Estimated by a model fitted to DFT

β-silicon nitride, Zr_i diffusion, net charge 0 by ML-r²SCAN → migration barrier 0.64 eV
zinc telluride, diffusion of zinc-site zirconium via zinc vacancies, doubly negative by ML-predicted r²SCAN → migration barrier 1.52 eV
zinc-blende ZnS, Zr_i diffusion, doubly positive by ML-estimated r²SCAN → migration barrier 1.28 eV
gallium(III) nitride, F_i diffusion, singly positive by ML-predicted r²SCAN → migration barrier 1.71 eV